Estimates, from a fitted model

Columns: ML-estimated band gap [eV]; ML-estimated volume modulus [GPa]
NaIn0.8Fe0.2O2 is 2.72 110
Rb0.05K0.95Sb is 0.87 15
I6Pb4Se is 2.09 19
Yb0.15In0.85Ag1.75Sb5.75Se11 is 0.88 35
MnS3Zn2 is 3.34 66
Ag3TlS3 is 1.27 35
Lu0.995Ce0.005SbO4 is 4.25 170
AlCuS7Sc3 is 1.93 90